Machine-learning estimates, not calculations

At the ML-r2SCAN+rVV10 level, I4/mcm Mo5Ge3(101) on I-4 Ti3Ge(101) shows an interfacial work of separation of 4.17 J/m2. At the ML-r2SCAN+rVV10 level, C2/m AlNbO4(001) on P21/m ZrSe3(101) shows an interfacial work of separation of 0.29 J/m2. According to ML-r2SCAN+rVV10, trigonal SiTe<sub>2</sub>(10-10) grown on MAX-phase V<sub>2</sub>GaC(0001) has an interfacial work of separation of 2.88 J/m2. At the ML-r2SCAN+rVV10 level, cubic AlSb(110) grown on cubic Ca<sub>3</sub>SnO(100) shows an interfacial work of separation of 0.9 J/m2. At the ML-r2SCAN+rVV10 level, tetragonal BaWO<sub>4</sub>(001) grown on tetragonal Zn<sub>3</sub>P<sub>2</sub>(001) shows an interfacial work of separation of 0.65 J/m2. At the ML-r2SCAN+rVV10 level, cubic TaIr<sub>3</sub>(100) grown on hexagonal AuSn(10-10) shows an interfacial work of separation of 3.17 J/m2. At the ML-r2SCAN+rVV10 level, rhombohedral Bi(0001) grown on tetragonal FePt(100) shows an interfacial work of separation of 2.04 J/m2. According to ML-r2SCAN+rVV10, orthorhombic V<sub>3</sub>B<sub>4</sub>(112) grown on hexagonal Ti<sub>2</sub>GaC(0001) has an interfacial work of separation of 5.13 J/m2.